Within ML-r²SCAN with HSE06 band edges, Co2Si/Si(110), with Pt segregation (remark: this method failed a lab check) is found to have an n-type Schottky barrier of 0.65 eV.
Within ML-r²SCAN with HSE06 band edges, NiZn/BP(001) (remark: this method failed a lab check) is found to have an n-type Schottky barrier of 1.24 eV.
Y2Au on AlGaN2(0001) was studied in ML-r²SCAN with HSE06 band edges (remark: this method failed a lab check), where its n-type Schottky barrier equals 1.16 eV.
Within ML-r²SCAN with HSE06 band edges, V3Pd/AlN(000-1) (remark: this method failed a lab check) is found to have an n-type Schottky barrier of 2.18 eV.
Within ML-r²SCAN with HSE06 band edges, Gd/diamond(111) (remark: this method failed a lab check; 4f levels left out) is found to have an n-type Schottky barrier of 3.99 eV.
Within ML-r²SCAN with HSE06 band edges, Sr5Si3/AlAs(001) (remark: this method failed a lab check) is found to have an n-type Schottky barrier of 0.77 eV.
LaCu2/Si(001) was studied in ML-r²SCAN with HSE06 band edges (remark: this method failed a lab check), where its n-type Schottky barrier equals 0.20 eV.
Within ML-r²SCAN with HSE06 band edges, CoSn2 on Si(001), with segregated Al (remark: this method failed a lab check) is found to have an n-type Schottky barrier of 0.59 eV.
Within ML-r²SCAN with HSE06 band edges, ZrAg/InAlP2(110) (remark: this method failed a lab check) is found to have an n-type Schottky barrier of 0.97 eV.
Within ML-r²SCAN with HSE06 band edges, ZrNi2Ga/GaSb(001) (remark: this method failed a lab check) is found to have an n-type Schottky barrier of 0.26 eV.
RuB2/InAlAs2(001) was studied in ML-r²SCAN with HSE06 band edges (remark: this method failed a lab check), where its n-type Schottky barrier equals 0.52 eV.
CrSi on AlN(0001) was studied in ML-r²SCAN with HSE06 band edges (remark: this method failed a lab check), where its n-type Schottky barrier equals 2.52 eV.
Within ML-r²SCAN with HSE06 band edges, YSn3/diamond(001) (remark: this method failed a lab check) is found to have an n-type Schottky barrier of 4.45 eV.
Within ML-r²SCAN with HSE06 band edges, VPd3/ZnO(10-10) (remark: this method failed a lab check) is found to have an n-type Schottky barrier of -0.13 eV.
LaB6 on AlGaN2(0001) was studied in ML-r²SCAN with HSE06 band edges (remark: this method failed a lab check), where its n-type Schottky barrier equals 0.72 eV.
Within ML-r²SCAN with HSE06 band edges, YNi3/Cd2SeTe(001) (remark: this method failed a lab check) is found to have an n-type Schottky barrier of -0.30 eV.
Within ML-r²SCAN with HSE06 band edges, ZrPd3 on ZnO(10-10) (remark: this method failed a lab check) is found to have an n-type Schottky barrier of -0.13 eV.
Rh2Si on c-BN(110) was studied in ML-r²SCAN with HSE06 band edges (remark: this method failed a lab check), where its n-type Schottky barrier equals 2.91 eV.
Within ML-r²SCAN with HSE06 band edges, Pd3Pb/ZnO(0001) (remark: this method failed a lab check) is found to have an n-type Schottky barrier of 0.01 eV.
Within ML-r²SCAN with HSE06 band edges, MoPt2Si3/AlGaN2(0001) (remark: this method failed a lab check) is found to have an n-type Schottky barrier of 1.47 eV.
Au3Cu/Ge(111) was studied in ML-r²SCAN with HSE06 band edges (remark: this method failed a lab check), where its n-type Schottky barrier equals 0.69 eV.
RhSn/CdS(000-1) was studied in ML-r²SCAN with HSE06 band edges (remark: this method failed a lab check), where its n-type Schottky barrier equals 0.42 eV.
Within ML-r²SCAN with HSE06 band edges, Pt2Ge/6H-SiC(0001) (remark: this method failed a lab check) is found to have an n-type Schottky barrier of 1.51 eV.
Within ML-r²SCAN with HSE06 band edges, YIn/GaAs(001) (remark: this method failed a lab check) is found to have an n-type Schottky barrier of 0.26 eV.